According to ML-DFT-r2SCAN, a dilute Si solute in hexagonal Al (P6$_3$/mmc) has a solution enthalpy referenced to the pure solute element of 0.67 eV. At the ML-r²SCAN+rVV10 level, monoclinic sodium lanthanum yttrium selenide Na$_3$La$_2$YSe$_6$ (C2/m) shows a bulk modulus B$_0$ of 40.3 GPa. According to ML-r²SCAN+rVV10, NaCl-type LaBi(100)/tetragonal CuAlS$_2$(101) (remark: this method failed a lab check) has a work of separation of 0.71 J/m^2. At the ML-DFT-r2SCAN level, the (10-10) surface of Al3CrO6 (R3) shows a valence band maximum below the vacuum level of 5.73 eV. According to ML-r²SCAN with HSE06 band edges, the C$_{\mathrm{Sb}}$ defect in orthorhombic SbO(AsO$_4$) (P2$_1$2$_1$2$_1$) (defect formation energy minimized over growth conditions) (remark: further charges may be stable) has a defect formation energy E^f for a mid-gap Fermi level of 3.57 eV. According to ML-DFT-r2SCAN, the tetragonal Sr-Ta-Ir compound SrTa$_2$Ir$_2$(110) surface (I4/mmm) has a vacuum work function of 3.52 eV. At the ML-r²SCAN+rVV10 level, orthorhombic tin selenide SnSe (Pnma) shows an average LTC at room temperature excluding isotope scattering, from r2SCAN Boltzmann transport calculations of 1.92 W m-1 K-1. At the ML-DFT-r2SCAN level, the YGa$_6$/β-Ga$_2$O$_3$(100) interface shows an interfacial energy γ of -0.48 J/m^2.